Estimated by a model fitted to DFT

When tetragonal AgAuF4(112) deposited on cubic CeO2(111) is calculated with ML-estimated r2SCAN+rVV10, the work per unit area to separate the interface into two free surfaces is 0.73 J/m².
When P63/mmc Tc(10-10) on C2/c Ba2ZnO3(001) is calculated with ML-estimated r2SCAN+rVV10 (remark: this method failed a lab check: work of separation), the work per unit area to separate the interface into two free surfaces is 1.41 J/m².
We ran ML-estimated r2SCAN+rVV10 on P42/mnm Ti2N(111) on P63/m Nb3S4(10-10) and found that its work per unit area to separate the interface into two free surfaces is 2.74 J/m².
We ran ML-estimated r2SCAN+rVV10 on monoclinic TaS3(10-1) deposited on γ-Ni(111) and found that its work per unit area to separate the interface into two free surfaces is 1.57 J/m².
We ran ML-estimated r2SCAN+rVV10 on face-centered cubic Pb(100) deposited on orthorhombic Sr3GeO(100) (remark: this method failed a lab check: work of separation) and found that its work per unit area to separate the interface into two free surfaces is 0.95 J/m².